Surrogate-model predictions

With ML-estimated r2SCAN+rVV10, we obtain for delafossite PtCoO2(01-12) deposited on orthorhombic FeSe2(010) (remark: this method failed a lab check: work of separation) an interface separation energy of 0.94 J/m^2.
Calculations on the Ir(111)–Si-terminated La2SiO5(010) interface with ML-estimated r2SCAN+rVV10 (remark: this method failed a lab check: a work of adhesion's change between two substrates) yield a work of interfacial separation per unit area of 1.07 J/m^2.
Calculations on tetragonal Zr2Ni(211) deposited on rhombohedral Ba2NF(01-12) with ML-estimated r2SCAN+rVV10 (remark: this method failed a lab check: work of separation) yield an interface separation energy of 0.98 J/m^2.
With ML-estimated r2SCAN+rVV10, we obtain for P4/mbm Nb3B2(111) on P6/mmm AlB2(10-11) an interface separation energy of 4.1 J/m^2.
With ML-estimated r2SCAN+rVV10, we obtain for the W(110)–YB2(10−11) interface (remark: this method has passed no lab check, and failed one on pairs that react) a work of interfacial separation per unit area of 3.52 J/m^2.
With ML-estimated r2SCAN+rVV10, we obtain for hexagonal Ru(10-11) deposited on brownmillerite-type Ca2Al2O5(110) (remark: this method failed a lab check: work of separation) an interface separation energy of 1.54 J/m^2.
With ML-estimated r2SCAN+rVV10, we obtain for cubic CoSi2(110) deposited on orthorhombic LaRh(010) an interface separation energy of 2.39 J/m^2.
Calculations on the Rh(111)–Si-terminated RuSi(111) interface with ML-estimated r2SCAN+rVV10 (remark: this method has passed no lab check, and failed one on pairs that react) yield a work of interfacial separation per unit area of 4.61 J/m^2.
Calculations on the Al(111)–Ni2Si(210) interface with ML-estimated r2SCAN+rVV10 (remark: this method has passed no lab check, and failed one on pairs that react) yield a work of interfacial separation per unit area of 2.98 J/m^2.
With ML-estimated r2SCAN+rVV10, we obtain for the Au(001)–W5Si3(101) interface (remark: this method has passed no lab check, and failed one on pairs that react) a work of interfacial separation per unit area of 3.05 J/m^2.
With ML-estimated r2SCAN+rVV10, we obtain for marcasite-type NiSb2(010) deposited on cubic GaSb(110) (remark: this method failed a lab check: work of separation) an interface separation energy of 0.76 J/m^2.
With ML-estimated r2SCAN+rVV10, we obtain for hexagonal VP(10-10) deposited on orthorhombic CaCl2(100) (remark: this method failed a lab check: work of separation) an interface separation energy of 0.35 J/m^2.
Calculations on orthorhombic ScGe2(010) deposited on cubic Fe3O4(100) with ML-estimated r2SCAN+rVV10 yield an interface separation energy of 2.32 J/m^2.
With ML-estimated r2SCAN+rVV10, we obtain for orthorhombic Fe3C(010) deposited on rhombohedral Ni3C(01-12) an interface separation energy of 5.42 J/m^2.
With ML-estimated r2SCAN+rVV10, we obtain for F-43m NiMnSb(100) on I41/amd WB(001) an interface separation energy of 3.4 J/m^2.
With ML-estimated r2SCAN+rVV10, we obtain for Fd-3m TiW(111) [bcc (111)] on R-3 YI3(0001) (remark: this method failed a lab check: work of separation) an interface separation energy of 0.68 J/m^2.
With ML-estimated r2SCAN+rVV10, we obtain for Pm-3m MgAu(100) on P63/mmc GaS(0001) (remark: this method failed a lab check: work of separation) an interface separation energy of 0.73 J/m^2.
With ML-estimated r2SCAN+rVV10, we obtain for Ni(001) on HfSiO4(101) (zircon structure) (remark: this method failed a lab check: a work of adhesion's change between two substrates) a work of interfacial separation per unit area of 1.52 J/m^2.
Calculations on η′-Cu6Sn5(110) deposited on D0a TaNi3(001) with ML-estimated r2SCAN+rVV10 yield an interface separation energy of 3.22 J/m^2.
Calculations on trigonal Ta2C(01-11) deposited on tetragonal Y2BiO2(001) with ML-estimated r2SCAN+rVV10 yield an interface separation energy of 2.35 J/m^2.
With ML-estimated r2SCAN+rVV10, we obtain for Cmcm Ca3VN3(100) on I-42d SiO2(110) an interface separation energy of 2.31 J/m^2.
Calculations on tetragonal CuAlS2(101) deposited on perovskite LaRhO3(001) with ML-estimated r2SCAN+rVV10 yield an interface separation energy of 2.04 J/m^2.
Calculations on hexagonal Ru(10-10) deposited on hexagonal LaSeF(10-12) with ML-estimated r2SCAN+rVV10 (remark: this method failed a lab check: work of separation) yield an interface separation energy of 2.01 J/m^2.
Calculations on fcc Ni(100) deposited on rhombohedral MnTiO3(01-12) with ML-estimated r2SCAN+rVV10 (remark: this method failed a lab check: work of separation) yield an interface separation energy of 1.64 J/m^2.
With ML-estimated r2SCAN+rVV10, we obtain for fluorite-type NiSi2(110) deposited on hexagonal Ti2GaC(0001) an interface separation energy of 4.38 J/m^2.
With ML-estimated r2SCAN+rVV10, we obtain for bcc Ta(111) deposited on orthorhombic CaZrO3(010) (remark: this method failed a lab check: work of separation) an interface separation energy of 2.48 J/m^2.
With ML-estimated r2SCAN+rVV10, we obtain for bcc W(100) deposited on cubic Co2MnSi(110) an interface separation energy of 5.03 J/m^2.
With ML-estimated r2SCAN+rVV10, we obtain for rutile IrO2(100) deposited on cubic SrS(100) (remark: this method failed a lab check: work of separation) an interface separation energy of 0.99 J/m^2.
Calculations on rhombohedral Bi(01-12) deposited on cubic LaS(100) with ML-estimated r2SCAN+rVV10 yield an interface separation energy of 1.21 J/m^2.
With ML-estimated r2SCAN+rVV10, we obtain for hexagonal ZrB2(11-20) deposited on fcc Pd(111) an interface separation energy of 4.74 J/m^2.
With ML-estimated r2SCAN+rVV10, we obtain for tetragonal TaTe4(100) deposited on P-AuBr(001) (remark: this method failed a lab check: work of separation) an interface separation energy of 0.21 J/m^2.
Calculations on hexagonal BaNiO3(11-20) deposited on rhombohedral SrCN2(11-20) with ML-estimated r2SCAN+rVV10 yield an interface separation energy of 0.85 J/m^2.